Machine-learning estimates, not calculations

## I41md NbAs(001) on P21212 Pd7Se4(100)
surrogate r2SCAN+rVV10 results
work of separation: 3.66 J m⁻²

## cubic silver oxide (110)/tetragonal lanthanum copper oxysulfide (102) stack
surrogate r2SCAN+rVV10 results
work of separation: 1.5 J m⁻²

## P63/mmc Ru(10-11) on P63/mmc LiO(0001)
surrogate r2SCAN+rVV10 results
remark: this method failed a lab check: work of separation
work of separation: 0.97 J m⁻²

## P-6m2 WC(11-20) on Fm-3m Ar(111)
surrogate r2SCAN+rVV10 results
remark: this method failed a lab check: work of separation
work of separation: 0.15 J m⁻²

## hexagonal hafnium (0001)/tetragonal silver indium selenide (103) stack
surrogate r2SCAN+rVV10 results
remark: this method failed a lab check: work of separation
work of separation: 2.72 J m⁻²

## cubic MgAg (100)/orthorhombic molybdenum digermanide (001) stack
surrogate r2SCAN+rVV10 results
work of separation: 2.24 J m⁻²

## P-421c Pd4S(100) on P213 RhSi(111)
surrogate r2SCAN+rVV10 results
work of separation: 3.77 J m⁻²

## Im-3m Mo(100) on I-4 Cu2ZnSnSe4(100)
surrogate r2SCAN+rVV10 results
remark: this method failed a lab check: work of separation
work of separation: 3.17 J m⁻²

## cubic cobalt disilicide (111)/cubic zinc sulfide (110) stack
surrogate r2SCAN+rVV10 results
remark: this method failed a lab check: work of separation
work of separation: 0.82 J m⁻²

## normal spinel magnesium indium sulfide (100)/monoclinic zinc diarsenide (100) stack
surrogate r2SCAN+rVV10 results
work of separation: 0.87 J m⁻²

## rhombohedral zinc carbonate (10-14)/zircon-type zirconium silicate (110) stack
surrogate r2SCAN+rVV10 results
work of separation: 0.62 J m⁻²

## hexagonal molybdenum phosphide (0001)/pyrite-type palladium diantimonide (100) stack
surrogate r2SCAN+rVV10 results
work of separation: 2.99 J m⁻²

## Fm-3m Cu(111) on Fm-3m SrF2(110)
surrogate r2SCAN+rVV10 results
remark: this method failed a lab check: work of separation
work of separation: 0.42 J m⁻²

## cubic YMg (100)/rhombohedral cadmium cyanamide (01-12) stack
surrogate r2SCAN+rVV10 results
remark: this method failed a lab check: work of separation
work of separation: 2.35 J m⁻²

## C2/m Lu2Si2O7(010) on R-3m AgScO2(01-12)
surrogate r2SCAN+rVV10 results
work of separation: 1.54 J m⁻²

## hexagonal LaZn5 (10-10)/NaCl-type gadolinium antimonide (100) stack
surrogate r2SCAN+rVV10 results
work of separation: 1.63 J m⁻²